Properties predicted by machine learning for real and hypothetical materials (not first-principles results):

ML-r2SCAN+rVV10 with HSE06 band edges run on single-layer SnS supported on Hf (0001) (remark: this method failed a lab check) finished: ΦBn = 1.08 eV
ML-r2SCAN meta-GGA run on CrFeRh14 in P4/mmm finished: plasma frequency = 5.33 eV
ML-r2SCAN+rVV10 run on HoTl (100) (Pm3̄m)/LuS (100) (Fm3̄m) interface (remark: this method failed a lab check) finished: ideal work of separation (W_sep) = 1.67 J/m^2
ML-r2SCAN with HSE06's shift run on amorphous Se-Si-Ge (40 at.% Si and 16 at.% Ge, balance Se) (remark: a learned potential made the glass; this method failed a lab check) finished: predicted Eg (Tauc) = 1.44 eV
ML-r2SCAN+rVV10 run on triclinic Si₈H₁₁N₅O₃ in P1̄ finished: effective hole mass = 6.0 m₀
ML-DD-r2SCANH with spin-orbit coupling run on tetragonal Hf₅Ge₂Si₃O₂₀ in I4̄ finished: predicted band gap = 7.78 eV
ML-r2SCAN+rVV10 with HSE06 band edges run on ZnSe (110) (F4̄3m)/BaO (100) (Fm3̄m) finished: valence band discontinuity ΔEv (positive if higher in ZnSe) = -0.28 eV
ML-r2SCAN+rVV10 run on rhombohedral KSrCaYTe₄ in R3m finished: modulus of rigidity = 21.7 GPa
ML-HSE06 + spin-orbit coupling run on In0.8125Ga0.1875As/In0.6875Ga0.3125As0.75Sb0.25 on In0.75Al0.25As(001) (remark: this method failed a lab check) finished: conduction band discontinuity ΔEc (positive if higher in In₀.₆₈₇₅Ga₀.₃₁₂₅As₀.₇₅Sb₀.₂₅) = 0.10 eV
ML-RPBE run on orthorhombic In₇Pt₄As in Immm, (001) surface plane finished: RPBE-calculated oxygen adsorption energy ΔE_O* = 1.05 eV
ML-r2SCAN meta-GGA run on triclinic MnNF in P1̄ finished: electron effective mass = 2.07 m₀
ML-r2SCAN meta-GGA run on monoclinic Pd₄Pt₂In in C2/m, (401̄) surface plane finished: surface energy = 1.53 J/m^2
ML-r2SCAN+rVV10 run on amorphous tantalum strontium oxide (Ta₀.₈₁Sr₀.₁₉O₂.₂₁₅) (remark: a learned potential made the glass) finished: E = 81 GPa
ML-r2SCAN meta-GGA run on tetragonal La₂Pd₃Al₄Br in P4̄m2 finished: ΔHf = -0.91 eV per atom
ML-r2SCAN meta-GGA run on body-centered cubic niobium, dilute Mn solute finished: solution energy relative to the elemental solute = 0.19 eV
ML-r2SCAN meta-GGA run on trigonal NaGeIO₆ in P312, (0001) surface plane finished: IP = 6.31 eV